Learned estimates of DFT results for known or invented materials:

Ca3Co8W6 in Fmmm by ML-r²SCAN -> electrical resistivity at 300 K 78 uOhm cm
tetragonal Ca2BiSb2 in No. 127 by ML-r²SCAN -> electrical resistivity at 300 K 75 uOhm cm
Ga2Si6B4Ru9 in R3m by ML-r²SCAN -> electrical resistivity at 300 K 44.6 uOhm cm
monoclinic TaCr3Au10 in No. 8 by ML-GGA-PBEsol -> electrical resistivity at 300 K 39.8 uOhm cm
CdRe4O12 in Im-3m by ML-r²SCAN -> electrical resistivity at 300 K 8.5 uOhm cm
cubic Zr3Hg in No. 223 by ML-r²SCAN -> electrical resistivity at 300 K 29.5 uOhm cm
monoclinic Cr3CoTe3S in No. 12 by ML-r²SCAN -> electrical resistivity at 300 K 117 uOhm cm
orthorhombic PrCo6Sn2Pt5 in No. 65 by ML-r²SCAN -> electrical resistivity at 300 K 25.9 uOhm cm
orthorhombic Sc24InAu7N16 in No. 71 by ML-r²SCAN -> electrical resistivity at 300 K 45.6 uOhm cm
orthorhombic Ti3Te in No. 63 by ML-r²SCAN -> electrical resistivity at 300 K 109 uOhm cm
rhombohedral Cr5Fe4CoGe5 in No. 166 by ML-r²SCAN -> electrical resistivity at 300 K 90 uOhm cm
hexagonal Hf2Pd in No. 187 by ML-PBEsol+SOC -> electrical resistivity at 300 K 59 uOhm cm
tetragonal VNi12In3 in No. 123 by ML-r²SCAN -> electrical resistivity at 300 K 32.3 uOhm cm
orthorhombic CaCu2Ge in No. 63 by ML-GGA-PBEsol -> electrical resistivity at 300 K 17.6 uOhm cm
cubic SrYMn4In6Pt4 in No. 216 by ML-r²SCAN -> electrical resistivity at 300 K 54 uOhm cm
monoclinic CrCo5PtRh2 in No. 14 by ML-r²SCAN -> electrical resistivity at 300 K 18.1 uOhm cm